Estimates, from a fitted model

ML-estimated thermal conductivity [W/(cm K)]:
Cs18BeIn3SiAs11: 0.0044
LiAsH: 0.031
Tm2GeO: 0.047
HfMnSb: 0.09
LaMg2Sb2: 0.039
BaRh2As4: 0.063
Ca2SrAs2: 0.034
CsZnF3: 0.020
YbSr2Sb2: 0.014
BaHo2O3.96S0.04: 0.021
BaSm6GeSb2S15: 0.0069
AlOF: 0.25
BeSiSb2 (space group I-42d, No. 122): 0.36
PrBiS: 0.12
BeAl1.99Cr0.01O4: 0.31
InAs0.64Sb0.36: 0.08
HoSbSe2O: 0.015
TbMg3Br9: 0.008
Pb0.95Ba0.05F2: 0.010
K0.8Cs0.2SbTe2: 0.0057
Tb2EuHfS6: 0.012
Cd0.21Mg0.79S: 0.051
Pr3Ru4Bi4 (space group I-42m, No. 121): 0.041